Calculated results with some random noise added

Compound, Space group, Case, Theory, Remark, Result
4H-SiC, -, S occupying one C site immediately neighbouring S at a site normally held by C, approximate HSE06, S_C–S_C(+4) may not be converged, binding energy (attraction positive) for S_C(+2) + S_C(+2) → S_C–S_C(+4) -1.93 eV
diamond, -, nearest-neighbor pair of a Be atom occupying a C site and Al on the C site, approximate HSE06, -, pair binding energy at total charge +1 5.44 eV
silicon, -, substitutional C on the Si site in the first coordination shell of the Na_i defect, approximate HSE06, -, binding energy of the pair in charge state +1 -0.14 eV
"Hf0.5Zr0.5O2 in hafnia's polar orthorhombic form, with Hf and Zr in alternate (001) planes", -, one Ga atom in place of a host Hf atom with the Ti-on-Hf substitution as its nearest neighbour, approximate HSE06, some electrons of Ga_Hf–Ti_Hf(-4) may be the host's own; the host may rearrange around Ga_Hf–Ti_Hf(-4), binding energy (positive if they attract) (Ga_Hf(-2) + Ti_Hf(-2) → Ga_Hf–Ti_Hf(-4)) -0.04 eV
"crystalline InGaZnO4, with Ga and Zn ordered in rows", -, Sn at a Ga site paired with an O interstitial, approximate HSE06, -, complex binding energy for total charge -1 1.76 eV
germanium, -, nearest-neighbor pair of P substituting for Ge and C substituting for Ge, approximate HSE06, -, binding energy (positive if they attract) (between neutral defects) -0.38 eV
wurtzite AlN, -, Sc on Al's site next to Zr on Al's site, approximate HSE06, -, pair binding energy at total charge 0 0.28 eV
zinc-blende GaAs, F-43m, Mg_Ga-Te_As pair, approximate HSE06, -, binding energy at E_F = the valence band's top 0.36 eV
monoclinic HfO2, P21/c, Zr on Hf's site next to interstitial Cu, approximate HSE06, -, binding energy (positive if they attract) (Zr_Hf(0) + Cu_i(+2) → Zr_Hf–Cu_i(+2)) 0.13 eV
α-quartz SiO2, P3221, S_O substitutional defect next to S occupying one O site, approximate HSE06, S_O(+2) may not be converged; the host may rearrange around S_O(+2), binding energy (positive if they attract) (Fermi level at the valence band's top) 0.74 eV
monoclinic Ga2O3, -, Be_Ga substitutional defect immediately neighbouring Ti at a site normally held by Ga, approximate HSE06, the host may rearrange around Be_Ga–Ti_Ga(+2), binding energy of the pair in charge state +2 -0.18 eV
"zircon, ZrSiO4", -, La on Zr's site next to interstitial H, approximate HSE06, -, binding energy (positive if they attract) (La_Zr(-1) + H_i(-1) → La_Zr–H_i(-2)) -0.18 eV
"hafnon, HfSiO4", -, nearest-neighbor pair of Ti in place of one Hf atom and substitutional B on the Si sublattice, approximate HSE06, -, charge-conserving binding energy for B_Si(-1) + Ti_Hf(-2) → B_Si–Ti_Hf(-3) -0.46 eV
α-SnO, -, substitutional In on the Sn site immediately neighbouring the F-on-O substitution, approximate HSE06, -, charge-neutral pair binding energy 0.92 eV
quartz-type GeO2, -, nearest-neighbor pair of a P atom occupying a Ge site and F on the O site, approximate HSE06, -, binding energy (positive if they attract) (F_O(+1) + P_Ge(+1) → F_O–P_Ge(+2)) -0.67 eV
hexagonal La2O3, -, O vacancy and the O vacancy on neighbouring sites, approximate HSE06, -, binding energy (positive if they attract) (v_O(0) + v_O(0) → v_O–v_O(0)) -0.15 eV